Machine-learning estimates, not calculations

surrogate r2SCAN+rVV10 gives C2/c SrAl4O7(100) on P42/mnm GeO2(100) a work of separation of 0.47 J/m².